Machine-learning estimates, not calculations

3C-silicon carbide, diffusion of the Bi_{C}-Va_{C} complex, q = -2 by surrogate DFT (r2SCAN) → migration barrier 4.67 eV
monoclinic zirconia in P21/c, Mg-on-Zr substitution complexed with an Y-on-Zr substitution by estimated hybrid DFT (HSE06) → pair binding energy for n-type limit, EF = Ec (positive = bound) -0.25 eV
α-alumina in R-3c, S-on-O substitution complexed with a Ti-on-Al substitution by ML-hybrid DFT (HSE06) → pair binding energy for EF = Ev + Eg/2 (positive = bound) 0.36 eV
HZO in Pc, Zr on the Hf site complexed with Cu in an interstitial position, long-range-ordered alloy by ML-hybrid DFT (HSE06) (remark: shallow levels aren't counted) → trap level Et − Ev (2+/+) 2.31 eV
baddeleyite-type hafnium oxide, C-on-Hf substitution complexed with H in an interstitial position by ML-hybrid DFT (HSE06) → pair binding energy for C_{Hf}⁴⁻ + H_{i}⁻ -> (C_{Hf}-H_{i})⁵⁻ (positive = bound) 1.12 eV
c-silicon, Cr in an interstitial position complexed with Cu in an interstitial position by ML-estimated hybrid DFT (HSE06) → pair binding energy for Cr_{i}⁺ + Cu_{i}⁺ -> (Cr_{i}-Cu_{i})²⁺ (positive = bound) -0.09 eV
Ga2O3 in C2/m, Mo migration by the interstitial mechanism, β-phase, charge 0 by estimated DFT (r2SCAN) → migration barrier 0.98 eV
c-boron nitride, Cd-on-B substitution complexed with a Cu-on-B substitution by ML-predicted hybrid DFT (HSE06) (remark: shallow levels aren't counted) → trap level Et − Ev (−/2−) 2.26 eV
α-quartz silica in P3221, Hf-on-Si substitution complexed with a Na-on-Si substitution by ML-hybrid DFT (HSE06) (remark: shallow levels aren't counted) → trap level Et − Ev (+/0) 1.58 eV
cubic indium oxide, As-on-O substitution complexed with a Mo-on-In substitution by ML-estimated hybrid DFT (HSE06) → pair binding energy for neutral defects (positive = bound) 1.96 eV
wurtzite GaN in P63mc, Fe on Ga's site next to Re on Ga's site by surrogate hybrid DFT (HSE06) → pair binding energy for p-type limit, EF = Ev (positive = bound) 0.03 eV
wurtzite zinc oxide in P63mc, Al-on-Zn substitution complexed with a Mo-on-Zn substitution by ML-predicted hybrid DFT (HSE06) (remark: shallow levels aren't counted) → trap level Et − Ev (2+/+) 2.33 eV
GaSb in F-43m, Ru migration by the interstitial mechanism, zinc-blende, charge +1 by ML-estimated DFT (r2SCAN) → migration barrier 0.6 eV
cassiterite (tin dioxide), Ag-on-Sn substitution complexed with a Hf-on-Sn substitution by ML-estimated hybrid DFT (HSE06) (remark: shallow levels aren't counted) → trap depth Ec − Et (+/0) 2.32 eV
quartz-type germanium dioxide, Be-on-Ge substitution complexed with a Zr-on-Ge substitution by estimated hybrid DFT (HSE06) → pair binding energy for Be_{Ge}²⁻ + Zr_{Ge}⁰ -> (Be_{Ge}-Zr_{Ge})²⁻ (positive = bound) 0.26 eV
cubic scandium oxide in Ia-3, Mo-on-Sc substitution complexed with a N-on-O substitution by ML-hybrid DFT (HSE06) → pair binding energy for Mo_{Sc}⁺ + N_{O}⁻ -> (Mo_{Sc}-N_{O})⁰ (positive = bound) 0.97 eV
diamond (carbon), C vacancy complexed with Fe in an interstitial position by surrogate hybrid DFT (HSE06) → pair binding energy for Va_{C}⁻ + Fe_{i}⁺ -> (Va_{C}-Fe_{i})⁰ (positive = bound) 6.52 eV
InGaZnO4 in P2/m, Ag on In's site next to Li on Zn's site, an ordered alloy by ML-hybrid DFT (HSE06) (remark: shallow levels aren't counted) → trap level Et − Ev (−/2−) 1.17 eV
ZnTe in F-43m, Si on Zn's site next to interstitial O by ML-hybrid DFT (HSE06) → pair binding energy for Si_{Zn}²⁺ + O_{i}⁰ -> (Si_{Zn}-O_{i})²⁺ (positive = bound) 0.33 eV
wurtzite AlN in P63mc, La on Al's site next to Ti on Al's site by surrogate hybrid DFT (HSE06) → pair binding energy for La_{Al}⁺ + Ti_{Al}⁺ -> (La_{Al}-Ti_{Al})²⁺ (positive = bound) -0.15 eV
zinc-blende gallium arsenide in F-43m, Zn-on-Ga substitution complexed with Mn in an interstitial position by ML-estimated hybrid DFT (HSE06) (remark: shallow levels aren't counted) → trap level Et − Ev (0/−) 1.23 eV
cubic indium phosphide in F-43m, Ag-on-In substitution complexed with a N-on-P substitution by surrogate hybrid DFT (HSE06) (remark: shallow levels aren't counted) → trap level Et − Ev (0/−) 0.24 eV